Surrogate-model predictions

At the estimated r2SCAN level, migration of interstitial S in SnO (P4/nmm) (tetragonal, charge +2) shows a rate-limiting migration barrier of 1.06 eV.

At the ML-predicted r2SCAN level, S interstitial in the 0 charge state in HfO2 (Pca21) (polar orthorhombic) shows a migration energy of 0.95 eV.

At the ML-estimated r2SCAN level, Sb migration by the vacancy mechanism in TiSi2 (Fddd) (C54, on Si's site, paired with a vacancy of Si) shows a migration energy of 1.05 eV.

According to estimated HSE06, the nearest-neighbour configuration of a single C atom replacing Zn and Zn at an interstitial site in wurtzite ZnO (P63mc) has a E_B (neutral) of 2.38 eV.

At the ML-predicted HSE06 level, a single F interstitial next to substitutional Ge on the Al site in α-Al2O3 (R-3c) shows a binding energy when E_F lies at the conduction band's bottom of -0.55 eV.

According to ML-r2SCAN, N_int^+1 in In2O3 (bixbyite) has a migration barrier of 1.65 eV.

At the ML-estimated HSE06 level, the complex formed by the oxygen interstitial and the vanadium interstitial in diamond cubic elemental silicon (remark: shallow levels aren't counted) shows a trap level E_t − E_v (0/+) of 1.1 eV.

According to ML-estimated HSE06, As on B's site next to P on As's site in zinc-blende BAs (remark: shallow levels aren't counted) has a +1/0 charge-state transition energy above the VBM of 1.06 eV.

According to ML-r2SCAN, Y on the C site paired with a C vacancy in the +1 charge state in SiC (P63mc) (4H) has an energy barrier for diffusion (excluding formation) of 5.61 eV.

At the ML-estimated HSE06 level, substitutional As on the La sublattice diffusing with a La vacancy in charge state -1 in hexagonal La2O3 shows a migration barrier of 2.23 eV.

According to ML-predicted HSE06, the Ti_Zr-Na_i pair in monoclinic ZrO2 (remark: shallow levels aren't counted) has a transition level above valence band (+2/+1) of 0.3 eV.

At the surrogate r2SCAN level, interstitial P, q = +1 in AlN (wurtzite) shows a migration barrier of 1.25 eV.

At the ML-HSE06 level, the nearest-neighbour configuration of an interstitial C atom and an extra H atom between lattice sites in rutile GeO2 shows a complex binding energy with E_F at mid-gap of 0.09 eV.

According to estimated r2SCAN, the -1 state of Sb interstitial in YOF (R-3m) (rhombohedral) has a rate-limiting migration barrier of 1.17 eV.

According to ML-predicted HSE06, Ga on B's site next to Nb on B's site in bulk hexagonal BN has a complex binding energy, Ga_B(0) + Nb_B(0) → Ga_B–Nb_B(0) of 0.54 eV.

At the surrogate HSE06 level, a vacant Si site next to a H_i interstitial in α-quartz SiO2 (remark: shallow levels aren't counted) shows a E_C − ε(+1/0) of 5.58 eV.

According to estimated HSE06, Ti on Si's site next to interstitial Mn in β-Si3N4 (P63/m) (remark: shallow levels aren't counted) has a transition level below conduction band (-1/-2) of 0.53 eV.

At the ML-HSE06 level, Ag on Zr's site next to Na on Zr's site in zircon, ZrSiO4 (remark: shallow levels aren't counted) shows a location of ε(-1/-2) above the valence band edge of 1.06 eV.

According to ML-predicted HSE06, the nearest-neighbour configuration of the As_Ga substitutional defect and Ga at a site normally held by Zn in InGaZnO4 (P2/m) (an ordered alloy) has a binding energy (positive if they attract) (As_Ga(+2) + Ga_Zn(+1) → As_Ga–Ga_Zn(+3)) of -0.69 eV.

At the estimated HSE06 level, substitutional As on the Si site immediately neighbouring the Hf-on-Ge substitution in zinc-blende SiGe (an ordered alloy) shows a binding energy (positive if they attract) (Fermi level at mid-gap) of 0.35 eV.

At the surrogate r2SCAN level, Pd on Si moving with a neighbouring V_Si in fluorite-type CoSi2 shows a migration barrier of 1.78 eV.

At the estimated HSE06 level, Mo_Zn with a neighbouring V_Zn, q = -2 in ZnS (F-43m) (zinc-blende) shows a migration barrier of 1.65 eV.

According to ML-predicted HSE06, a Si_Hf substitution next to interstitial Mn in Hf0.5Zr0.5O2 in hafnia's polar orthorhombic form, with Hf and Zr in alternate (001) planes has a reaction energy gain for Si_Hf(0) + Mn_i(+1) → Si_Hf–Mn_i(+1) of 1.44 eV.

According to ML-HSE06, a Ge_Ti substitution paired with niobium on the titanium site in rutile TiO2 has a binding energy with pair and constituents neutral of -0.05 eV.

According to ML-estimated HSE06, a complex of one Sb atom in place of a host Ge atom and interstitial Cu at nearest-neighbour separation in diamond-cubic Ge (Fd-3m) has a binding energy (attraction positive) for Sb_Ge(+1) + Cu_i(+1) → Sb_Ge–Cu_i(+2) of -0.32 eV.

At the estimated HSE06 level, the first-neighbour pair formed by one Te atom in place of a host N atom and one Re atom in place of a host Ga atom in α-GaN (remark: shallow levels aren't counted) shows a transition level above valence band (+4/+3) of 0.16 eV.

According to ML-estimated r2SCAN, the +2 state of interstitially diffusing Ag in MgO (Fm-3m) (rock-salt) has a diffusion barrier of 1.02 eV.

At the estimated HSE06 level, the N_O-Cu_i pair in tetragonal SrTiO3 (I4/mcm) shows a binding energy of the pair in charge state +1 of 0.39 eV.

At the estimated HSE06 level, one Lu atom in place of a host Be atom with a single Nb atom replacing Be as its nearest neighbour in alpha-BeO shows a binding energy, neutral complex from neutral partners of 2.6 eV.

According to ML-HSE06, the nearest-neighbour configuration of substitutional B on the Si site and Fe substituting for Hf in hafnon, HfSiO4 has a charge-neutral pair binding energy of 0.7 eV.

At the estimated HSE06 level, substitutional As on the Te sublattice beside an Al_Cd substitution in zinc-blende CdTe (F-43m) shows a pair binding energy (Al_Cd(+1) + As_Te(-1) → Al_Cd–As_Te(0)) of 0.59 eV.

According to ML-estimated r2SCAN, Si migration by the vacancy mechanism in Co (P63/mmc) (hcp, on Co's site, paired with a vacancy of Co) has a migration energy of 0.8 eV.